Estimates, from a fitted model

# ML-estimated elastic constant C12 [GPa]
Fe₀.₃₃Ni₀.₆₇ 144
RbIn 11.0
Mg₀.₉₉Mn₀.₀₁O₂H₂ 42.6
LaGe₃ 47.1
Ba2ZrF8 42.3
Ge₇Mo₃ 95
Ni0.82Pd0.18 149
Nb₃.₇₅W₁.₂₅Ga₄ 119